At the ML-r2SCAN+rVV10 level, orthorhombic La₂CaAu (Cmcm, #63) shows an energy width ΔE of the hyperbolic window of 0.000 eV.
According to ML-r2SCAN meta-GGA, orthorhombic Ca₄CuMg₃ (Pmm2, #25) has an energy width ΔE of the hyperbolic window of 0.000 eV.
At the ML-r2SCAN meta-GGA level, trigonal Ti₆NbTa₂ (P3̄m1, #164) shows an energy width ΔE of the hyperbolic window of 0.000 eV.
At the ML-r2SCAN meta-GGA level, Cu2Pt9Ga (P4/mmm) shows an energy width ΔE of the hyperbolic window of 0.000 eV.
According to ML-r2SCAN meta-GGA, SrV5Bi2 (I4/mmm) has an energy width ΔE of the hyperbolic window of 0.000 eV.
According to ML-r2SCAN meta-GGA, orthorhombic Ca₆LaMg₂ScAg₆ (Cmmm, #65) has an energy width ΔE of the hyperbolic window of 0.000 eV.
According to ML-r2SCAN+rVV10, Mo2PtSe2S4 (C2/m) has an energy width ΔE of the hyperbolic window of 0.086 eV.
At the ML-r2SCAN+rVV10 level, monoclinic AuSe₂Cl (Cm, #8) shows an energy width ΔE of the hyperbolic window of 0.000 eV.
At the ML-r2SCAN meta-GGA level, AlCu5 (Cmmm) shows an energy width ΔE of the hyperbolic window of 0.000 eV.
According to ML-r2SCAN meta-GGA, La4Rh2Ga (Cc) has an energy width ΔE of the hyperbolic window of 0.000 eV.
At the ML-r2SCAN meta-GGA level, tetragonal La₂Ir₂AlSi (P4mm, #99) shows an energy width ΔE of the hyperbolic window of 0.000 eV.
According to ML-r2SCAN meta-GGA, tetragonal La₂Pd₂Bi (P4/mbm, #127) has an energy width ΔE of the hyperbolic window of 0.000 eV.
According to ML-r2SCAN meta-GGA, orthorhombic TbHf₂Sb₂Se₃ (Immm, #71) has an energy width ΔE of the hyperbolic window of 0.324 eV.
According to ML-r2SCAN+rVV10, monoclinic Sc₆As₂S₃Se (C2/m, #12) has an energy width ΔE of the hyperbolic window of 0.000 eV.
At the ML-r2SCAN meta-GGA level, Zn8Ga9Ag4B3 (C2/m) shows an energy width ΔE of the hyperbolic window of 0.000 eV.
At the ML-r2SCAN meta-GGA level, tetragonal AuAl₂Sn₂ (P4/mbm, #127) shows an energy width ΔE of the hyperbolic window of 0.000 eV.
According to ML-r2SCAN meta-GGA, tetragonal Y₂Ni₃RuSi₄ (P4̄m2, #115) has an energy width ΔE of the hyperbolic window of 0.000 eV.
At the ML-r2SCAN meta-GGA level, tetragonal Sr₂W₄Ag₃As (P4̄m2, #115) shows an energy width ΔE of the hyperbolic window of 0.000 eV.
At the ML-r2SCAN meta-GGA level, tetragonal TaAu₂Al (I4/mmm, #139) shows an energy width ΔE of the hyperbolic window of 0.000 eV.
According to ML-r2SCAN meta-GGA, Ba3Zn6Si4Ge2 (Cmmm) has an energy width ΔE of the hyperbolic window of 0.000 eV.
According to ML-r2SCAN meta-GGA, tetragonal YCu₃B₂ (I4/m, #87) has an energy width ΔE of the hyperbolic window of 0.000 eV.
According to ML-r2SCAN meta-GGA, orthorhombic Sr₅Au₆In (Immm, #71) has an energy width ΔE of the hyperbolic window of 0.000 eV.
According to ML-r2SCAN+rVV10, tetragonal SrSbTe₂F (P4/nmm, #129) has an energy width ΔE of the hyperbolic window of 0.383 eV.
At the ML-r2SCAN meta-GGA level, monoclinic Ti₄Ta₄Nb₃ (C2/m, #12) shows an energy width ΔE of the hyperbolic window of 0.000 eV.